# Learned estimates of DFT results for real and hypothetical materials

A H interstitial (H_{i}) in HgCd2SeS2 (space group Cmc21) was studied in ML-hybrid DFT (HSE06) (remark: further charges may be stable), where its donor level (0/+) above E_v equals 1.4 eV.
The (010) surface of Mg2HgTe3 (space group Fdd2) (from the bulk band edges) was studied in ML-DFT (r2SCAN), where its E_vac − E_VBM equals 5.8 eV.
C5H4INO (space group Pna21) was studied in ML-hybrid DFT (HSE06), where its estimated band gap E_g equals 3.9 eV.
Zr2BIn2 (space group P4/mbm) was studied in ML-DFT (r2SCAN), where its G-modulus equals 66 GPa.